Machine-learning estimates, not calculations

At the estimated r²SCAN+rVV10 level, Ta$_{2}$C(01$\bar{1}$1)/NbC(100) shows an ideal work of separation (W$_{sep}$) of 3.22 J/m2.